Estimated by a model fitted to DFT

formula & method & remark & work of separation [J/m2] \\
\hline
Mo(110) on NbSi2(11−21) (C40 structure) & estimated r2SCAN+rVV10 & this method has passed no lab check, and failed one on pairs that react & 4.4 \\
ZnS(10-10) (P6_3mc) covered by BeSe(111)A (F-43m) & estimated r2SCAN+rVV10 & - & 0.7 \\